Rough figures, taken from calculations and perturbed at random

1. orthorhombic disilicon dinitride oxide (Cmc2₁), Geᵢ diffusion, q=+2: approximate hybrid DFT (HSE06) migration barrier (along [0 0 1]) 0.73 eV
2. HfSiO4 (I41/amd), La on Hf's site next to N on O's site: approximate hybrid DFT (HSE06) transition level above valence band (-1/-2) 2.91 eV
3. anatase titania, nitrogen–yttrium complex (NO–YTi): approximate hybrid DFT (HSE06) (remark: N_O–Y_Ti(+6) may not be converged; the host may rearrange around N_O–Y_Ti(+6); the host may rearrange around N_O(+7); N_O(+7) may not be converged; the host may rearrange around Y_Ti(+1)) binding energy (positive if they attract) (Fermi level at the host's own trapped hole's level) -0.8 eV
4. 3C-SiC (F-43m), B on Si's site next to B on Si's site: approximate hybrid DFT (HSE06) binding energy (positive if they attract) (B_Si(0) + B_Si(0) → B_Si–B_Si(0)) 1.36 eV
5. α-Al2O3 (R-3c), Ca on Al's site next to N on O's site: approximate hybrid DFT (HSE06) binding energy (positive if they attract) (Ca_Al(-1) + N_O(0) → Ca_Al–N_O(-1)) 0.36 eV
6. alpha-quartz silicon dioxide, boron–magnesium complex (BSi–MgSi): approximate hybrid DFT (HSE06) (remark: B_Si–Mg_Si(-3) may not be converged) binding energy (positive if they attract) (Fermi level at the conduction band's bottom) -1.35 eV
7. BN (F-43m), C on B's site next to O on N's site: approximate hybrid DFT (HSE06) (remark: C_B–O_N(-3) has rearranged away from the named sites; some electrons of C_B–O_N(-3) may be the host's own) transition level below conduction band (-1/-3) 0.35 eV
8. zinc-blende indium(III) phosphide (F4̄3m), Tiᵢ diffusion, q=+2, unpaired electrons: 2: approximate DFT (r2SCAN) migration barrier (in all three dimensions) 1.12 eV